# ML estimates for possibly hypothetical materials

W (110)/NbB (111) / ML-r2SCAN+rVV10 (remark: this method failed a lab check) / W_sep 5.26 J m⁻²
SrCr2SnO6 (P1) / ML-r2SCAN+U / effective mass of electrons 1.43 mₑ
Ru3Ge4As3(332) surface (Im-3m) / ML-r2SCAN / work function 4.65 eV
C14H20O4 (P-1), O vacancy / ML-DD-RSH-CAM (remark: further charges may be stable) / (+1/0) thermodynamic transition level above the valence band edge 2.10 eV
In2GeS4 (Pnma), vanadium substitutional on In / ML-HSE06 (remark: further charges may be stable) / (+1/0) thermodynamic transition level above the valence band edge 0.01 eV
Y3In10BiAs3 (R3m) / ML-r2SCAN / K0 50.1 GPa
β-Al1.25In0.25Ga0.5O3/β-Ga0.5Al1.5O3 heterojunction, (−201) orientation, at the in-plane lattice constant of β-Al0.5In0.5GaO3 / an ML model of a dielectric-dependent hybrid + spin-orbit coupling (remark: this method failed a lab check) / conduction-band edge of β-Al1.5Ga0.5O3 above that of β-Al1.25In0.25Ga0.5O3 0.36 eV
Ac2CaSnO6 (P21/c) / ML-r2SCAN+U (remark: without LO-TO splitting) / top zone-centre optical mode 644 cm⁻¹